ML-r2SCAN+rVV10 predicts that Au(001) on Hf-ended HfB2(0001) (aluminium diboride structure) (remark: this method failed a lab check) has a work of separation W_sep of 4.5 J m⁻².
ML-r2SCAN+rVV10 gives CoAl(110) on CaF2(110) (fluorite structure) (remark: this method failed a lab check) a work of separation W_sep of 0.5 J m⁻².
ML-r2SCAN+rVV10 predicts that Ni(001) on B-ended W2B(001) (CuAl2 structure) (remark: this method failed a lab check) has a work of separation W_sep of 4.9 J m⁻².
ML-r2SCAN+rVV10 gives a Pb(001) coating on B-terminated aluminium diboride-type NbB2(0001) (remark: this method failed a lab check) a work of separation W_sep of 1.5 J m⁻².
ML-r2SCAN+rVV10 predicts that Ir(001) on HfC(001) (rock salt structure) (remark: this method failed a lab check) has a work of separation W_sep of 3.9 J m⁻².
ML-r2SCAN+rVV10 predicts that Ir(111) on MgTiO3(0001) (ilmenite structure) (remark: this method failed a lab check) has a work of separation W_sep of 0.8 J m⁻².
ML-r2SCAN+rVV10 gives an In(101) coating on rutile-type MgF2(100) (remark: this method failed a lab check) a work of separation W_sep of 0.2 J m⁻².
ML-r2SCAN+rVV10 gives a Ni(111) coating on rutile-type IrO2(101) (remark: this method failed a lab check) a work of separation W_sep of 3.0 J m⁻².
ML-r2SCAN+rVV10 predicts that V(110) on VB(111) (CrB structure) (remark: this method failed a lab check) has a work of separation W_sep of 5.6 J m⁻².
ML-r2SCAN+rVV10 predicts that a Ca(001) coating on MnP-type NiGe(210) (remark: this method failed a lab check) has a work of separation W_sep of 2.2 J m⁻².
ML-r2SCAN+rVV10 gives a Tl(0001) coating on N-terminated antiperovskite-type Ti3AlN(111) (remark: this method failed a lab check) a work of separation W_sep of 1.3 J m⁻².
ML-r2SCAN+rVV10 predicts that TiN(001) on MoB2(01−12) (rhombohedral MoB2 structure) (remark: this method failed a lab check) has a work of separation W_sep of 2.3 J m⁻².